Neural-network predictions (not calculations)

ML-DFT (r2SCAN) predicts that Ag₄GaLa₅ [I4mm, no. 107] has an elastic constant (C33) of 69 GPa.
ML-DFT (r2SCAN) predicts that LaHfIr6 [Cccm] has a Young's modulus of 237 GPa.
ML-DFT (r2SCAN) gives NbCu2Pd6 [C2/m] a magnetisation of 0.043 T.
ML-DFT (r2SCAN) gives BaSc2In2O [P4/mmm] a resistivity times mean free path along worst axis of 43.7 ×10⁻¹⁶ Ω m².
ML-r2SCAN+rVV10 gives Sb₃TeY₄ [P6₃/mmc, no. 194] an interband ε2 (0.75 eV) of 11.1.
ML-r2SCAN+rVV10 shifted to the HSE06 gap predicts that Li₆N₄O₄Pt [C2/m, no. 12] has a Abbe number of 9.8.
ML-r2SCAN + spin-orbit coupling predicts that Cl₂Cs₂I₄Zr [C2/m, no. 12] has a conduction spin splitting of 0.0 meV.
ML-DFT (r2SCAN) predicts that Ba3As2PO9F3 [P3] has a hole mass (in the ab plane) of 16.3 m_e.
ML-r2SCAN+rVV10 with HSE06 band edges gives a ZrIr₃(100)/Ag₂O₃(010) Schottky contact (remark: this method failed a lab check) a hole barrier of 1.40 eV.
ML-DFT (r2SCAN) predicts that LaPdRh₄ [F4̄3m, no. 216] has a cohesive energy of 5.29 eV/atom.
ML-r2SCAN+U predicts that Ni₄O₈Sr [C2/m, no. 12] (at 300 K) has a tunnelling percent of conductivity of 2.0.
ML-DFT (r2SCAN) predicts that ZrCuIr2 [P4/mmm] has a reflectance (dip in reflectance) of 52.0 %.
ML-r2SCAN+rVV10 with HSE06 band edges predicts that a Pd(100)/CuBS₂(101) Schottky contact (remark: this method failed a lab check) has a hole barrier of 1.05 eV.
ML-DFT (r2SCAN) gives ScGeCo4 [Cmmm] a spin polarisation of current of 55 %.
ML-r2SCAN shifted to the HSE06 gap predicts that InMg₂O₈Rb [C2/m, no. 12] has a refractive index at 589 nm of 1.66.
ML-DFT (r2SCAN) gives FeTi3 [P-6m2] a unscreened plasma energy of free electrons of 3.23 eV.
ML-r2SCAN+rVV10 gives CuSi10N4H4Se4Cl2 [P-1] a mean sound speed of 2.46 km/s.
ML-r2SCAN shifted to the HSE06 gap gives MgMn₂O₆W [P2₁/c, no. 14] a predicted onset above band gap of 0.117 eV.
ML-DFT (r2SCAN) gives ScZr4Sn6 [I-42m] an elastic constant (C13) of 55 GPa.
ML-r2SCAN+U and HSE06 predicts that AsMoO₅ [Cm, no. 8] has an elastic constant (C12) of 45 GPa.
ML-hybrid DFT (HSE06) predicts that K₂PSbSr₂ [P4mm, no. 99] has a predicted least direct gap with spin-orbit coupling of 1.70 eV.
ML-DFT (r2SCAN) gives C₃N₃Sn₂Zr₈ [P3̄m1, no. 164] a states at Fermi level of 0.269 per eV per atom.
ML-DFT (r2SCAN) gives Ni₉Sb₂Si [P4/mmm, no. 123] a permittivity at 633 nm (ε1) of -12.0.
ML-DFT (r2SCAN) gives Cs2LaGdO4 [P-3m1] a hole density of states mass of 7.6 m_e.
ML-HSEsol, of the electrons alone, at long wavelengths predicts that Zn3PBr2Cl [Pm] has a birefringence of 0.073.
ML-DFT (r2SCAN) predicts that BaGa₄O₇ [C2/c, no. 15] (at 300 K) has an isochoric heat capacity of 2.15 MJ/(m³ K).
ML-DFT (r2SCAN) predicts that Au₂Pd₄Zn₇ [R3, no. 146] has a plasmonic quality −ε1/ε2 at 633 nm of 1.14.
ML-DFT (r2SCAN) predicts that Ac₂Nb₃S₆ [P6₃/mcm, no. 193] has a Debye temperature of 331 K.
ML-r2SCAN+rVV10 gives WSiC glass (atomic ratio W:Si:C = 16:80:4, 2.264 g/cc) (remark: a learned potential made the glass; the potential biases the coordination) a mean coordination of 4.4.
ML-r2SCAN+rVV10 shifted to the HSE06 gap gives Am₂Cl₁₂Na₂Rb₃Tl [C2, no. 5] a refractive index at 589 nm of 1.69.
ML-DFT (r2SCAN) gives Sm4Ga2Ir3O6 [P-6m2] an absorption of a small sphere in water (700 to 1350 nm) of 6.51 μm²/μm³.
ML-r2SCAN+rVV10 with HSE06 band edges predicts that N replacing S in AgAsIn₂S₂ [Cc, no. 9] (in the growth that favours it most) (remark: further charges may be stable) has a formation energy with Fermi level at valence band top (charge -1) of 3.72 eV.